Estimated by a model fitted to DFT

silicon, Si vacancy paired with a Fe_i interstitial; ML-predicted HSE06; energy lowering upon pairing, v_Si(0) + Fe_i(+1) → v_Si–Fe_i(+1) 1.51 eV
monoclinic HfO2 in P21/c, nitrogen substituting for oxygen next to a missing hafnium atom; estimated HSE06; binding energy (positive if they attract) (N_O(+4) + v_Hf(0) → N_O–v_Hf(+4)) 4.93 eV